Q: What does ML-r2SCAN+rVV10 give for a cubic Pd (110)/tetragonal Si3Ge (112) [diamond structure (110)] stack, fit 3 (remark: this method failed a lab check)?
A: The W_sep is 4.21 J/m2.

Q: What does ML-r2SCAN+rVV10 give for a cubic PbTe (100)/orthorhombic TaB (010) stack (remark: this method failed a lab check)?
A: The W_sep is 2.73 J/m2.

Q: What does ML-r2SCAN+rVV10 give for a cubic CdS (100)/cubic Ge (111) stack (remark: this method failed a lab check)?
A: The W_sep is 1.47 J/m2.

Q: What does ML-r2SCAN+rVV10 give for Fm-3m Ag(111) on P63/mmc Ti3Al(0001) (remark: this method failed a lab check)?
A: The W_sep is 2.96 J/m2.

Q: What does ML-r2SCAN+rVV10 give for a cubic CoAl2O4 (110)/rhombohedral RbHoS2 (11-20) stack (remark: this method failed a lab check)?
A: The W_sep is 1.09 J/m2.

Q: What does ML-r2SCAN+rVV10 give for Fm-3m TiN(100) on P2/c LuTaO4(11-1) (remark: this method failed a lab check)?
A: The W_sep is 1.33 J/m2.

Q: What does ML-r2SCAN+rVV10 give for a cubic Fe3Al (111)/rhombohedral PdCoO2 (01-12) stack (remark: this method failed a lab check)?
A: The W_sep is 2.98 J/m2.

Q: What does ML-r2SCAN+rVV10 give for Pm-3m TiRe(110) on Fm-3m Cu(111) (remark: this method failed a lab check)?
A: The W_sep is 4.19 J/m2.

Task: estimate the ML-r2SCAN+rVV10 result for a hexagonal CrSb (0001)/cubic CdTe (110) stack (remark: this method failed a lab check).
Answer: W_sep 1.41 J/m2

Q: What does ML-r2SCAN+rVV10 give for a rhombohedral PdCoO2 (01-12)/tetragonal CuAlS2 (103) stack (remark: this method failed a lab check)?
A: The W_sep is 1.19 J/m2.

Task: estimate the ML-r2SCAN+rVV10 result for an orthorhombic BaAg2 (011)/rhombohedral GeSb2Te4 (0001) stack (remark: this method failed a lab check).
Answer: W_sep 0.88 J/m2

Q: What does ML-r2SCAN+rVV10 give for Pnma NiGe(001) on I-4 Hg2GeSe4(001) (remark: this method failed a lab check)?
A: The W_sep is 1.01 J/m2.

Q: What does ML-r2SCAN+rVV10 give for Fm-3m Al(111) on P42/mnm MnO2(101) (remark: this method failed a lab check)?
A: The W_sep is 4.08 J/m2.

Task: estimate the ML-r2SCAN+rVV10 result for a cubic BN (110)/tetragonal MgSb2O6 (101) stack (remark: this method failed a lab check).
Answer: W_sep 1.41 J/m2

Task: estimate the ML-r2SCAN+rVV10 result for a trigonal ZrTe2 (0001)/cubic C (110) stack (remark: this method failed a lab check).
Answer: W_sep 0.48 J/m2

Task: estimate the ML-r2SCAN+rVV10 result for a cubic KF (100)/rhombohedral BaSnF6 (01-12) stack (remark: this method failed a lab check).
Answer: W_sep 0.34 J/m2

Task: estimate the ML-r2SCAN+rVV10 result for a cubic Sc2O3 (100)/monoclinic NbAs2 (001) stack, fit 2 (remark: this method failed a lab check).
Answer: W_sep 1.84 J/m2

Task: estimate the ML-r2SCAN+rVV10 result for an orthorhombic CuSbS2 (001)/cubic KH (100) stack (remark: this method failed a lab check).
Answer: W_sep 0.47 J/m2

Task: estimate the ML-r2SCAN+rVV10 result for a rhombohedral LaAlO3 (0001)/trigonal Ge2Sb2Te5 (0001) stack (remark: this method failed a lab check).
Answer: W_sep 0.34 J/m2

Task: estimate the ML-r2SCAN+rVV10 result for a cubic YP (100)/cubic AlSb (100) stack (remark: this method failed a lab check).
Answer: W_sep 1.00 J/m2

Q: What does ML-r2SCAN+rVV10 give for a cubic Fe4N (100)/monoclinic Bi2In4S9 (100) stack (remark: this method failed a lab check)?
A: The W_sep is 1.97 J/m2.

Task: estimate the ML-r2SCAN+rVV10 result for P3121 BaZnO2(01-12) on Immm LiC(112), fit 3 (remark: this method failed a lab check).
Answer: W_sep 1.22 J/m2

Q: What does ML-r2SCAN+rVV10 give for Pnma PdSi(101) on Im-3m Cr(110), fit 2 (remark: this method failed a lab check)?
A: The W_sep is 3.78 J/m2.

Q: What does ML-r2SCAN+rVV10 give for a trigonal TiTe2 (0001)/cubic LaP (100) stack (remark: this method failed a lab check)?
A: The W_sep is 0.60 J/m2.

Task: estimate the ML-r2SCAN+rVV10 result for Pmn21 Ag3PS4(100) on Fm-3m Tl2PtCl6(111) (remark: this method failed a lab check).
Answer: W_sep 0.34 J/m2

Task: estimate the ML-r2SCAN+rVV10 result for an orthorhombic Nb2B3 (010)/cubic AlSb (110) stack (remark: this method failed a lab check).
Answer: W_sep 2.56 J/m2

Task: estimate the ML-r2SCAN+rVV10 result for I4/mmm NbPd3(001) on Fm-3m RbI(100) (remark: this method failed a lab check).
Answer: W_sep 0.64 J/m2

Q: What does ML-r2SCAN+rVV10 give for a monoclinic As2Se3 (010)/monoclinic LiTa3O8 (110) stack (remark: this method failed a lab check)?
A: The W_sep is 0.29 J/m2.

Task: estimate the ML-r2SCAN+rVV10 result for a hexagonal Pt2Ge (10-10)/cubic ScPdSb (110) stack (remark: this method failed a lab check).
Answer: W_sep 2.63 J/m2

Q: What does ML-r2SCAN+rVV10 give for a hexagonal Ti3SiC2 (0001)/tetragonal CaO2 (001) stack (remark: this method failed a lab check)?
A: The W_sep is 6.96 J/m2.

Q: What does ML-r2SCAN+rVV10 give for a cubic Pt (111)/cubic LaSe (100) stack (remark: this method failed a lab check)?
A: The W_sep is 3.06 J/m2.

Q: What does ML-r2SCAN+rVV10 give for a hexagonal MoC (10-11)/tetragonal InGaAs2 (100) [zincblende (110)] stack (remark: this method failed a lab check)?
A: The W_sep is 2.12 J/m2.